Machine-learning estimates, not calculations

| Compound | Method | Remark | Separation work [J/m2] |
|---|---|---|---|
| Fm-3m DyH2(110) on P-3m1 Cs2PtC2(10-10) | ML-r²SCAN+rVV10 | this method failed a lab check: work of separation | 0.51 |
| FeCo (110)/In (110) | ML-r²SCAN+rVV10 | - | 2.51 |
| TiB (001)/LuPd (100) | ML-r²SCAN+rVV10 | - | 3.8 |
| C2/m Pt3Si(10-1) on P-62m TaN(10-10) | ML-r²SCAN+rVV10 | - | 3.64 |